Estimated by a model fitted to DFT

Crystal & Symmetry & Case & Method & Remark & Result \\
\hline
C & Fd-3m & As in place of one C atom next to interstitial Ni & ML-predicted HSE06 & shallow levels aren't counted & transition level above valence band (0/-1) 4.64 eV \\
monoclinic Ga2O3 & - & nearest-neighbour pair of one N atom in an interstitial position and a single O interstitial & surrogate HSE06 & shallow levels aren't counted & energy of the +2/+1 transition above the valence band top 1.18 eV \\
bixbyite In2O3 & - & first-neighbour pair formed by the Mo_In substitutional defect and K at an interstitial site & estimated HSE06 & shallow levels aren't counted & ε(+4/+3) − E_V 1.27 eV \\
α-quartz SiO2 & - & single O interstitial paired with B occupying one Si site at nearest-neighbour distance & ML-predicted HSE06 & shallow levels aren't counted & ε(-1/-3) − E_V 5.49 eV \\
monoclinic HfO2 & - & Ta occupying one Hf site and an extra Li atom between lattice sites on neighbouring sites & ML-predicted HSE06 & shallow levels aren't counted & transition level above valence band (0/-1) 5.58 eV \\
h-BN & - & first-neighbour pair formed by a vacant N site and one N atom in place of a host B atom & ML-estimated HSE06 & shallow levels aren't counted & position of the -1/-2 level above the VBM 5.25 eV \\
rock-salt MgO & - & barium replacing a magnesium atom next to an oxygen vacancy & estimated HSE06 & shallow levels aren't counted & +2/+1 level relative to the VBM 2.93 eV \\
4H-SiC & - & nearest-neighbor pair of a Be atom at an interstitial site and a Mg_Si substitution & ML-HSE06 & shallow levels aren't counted & transition level above valence band (+1/0) 0.22 eV \\
w-AlN & - & B on Al's site next to interstitial O & estimated HSE06 & shallow levels aren't counted & +2/+1 thermodynamic level (from VBM) 0.3 eV \\
θ-Al2O3 & - & Hf at a site normally held by Al directly beside Mo occupying one Al site & ML-HSE06 & shallow levels aren't counted & +4/+3 thermodynamic level (from VBM) 0.39 eV \\
monoclinic ZrO2 & P21/c & substitutional Ba on the Zr sublattice next to a S_O substitution & ML-predicted HSE06 & shallow levels aren't counted & +4/+2 thermodynamic level (from VBM) 1.66 eV \\
Hf0.5Zr0.5O2 in hafnia's polar orthorhombic form, with Hf and Zr in alternate (001) planes & - & Te_O-H_i pair & surrogate HSE06 & shallow levels aren't counted & thermodynamic charge transition level (-1/-3) from the valence band 5.3 eV \\